{"formula": "MgSb2I2", "sg": "R3m", "xc": "ML-r2SCAN+rVV10", "formation energy [eV per atom]": -0.63}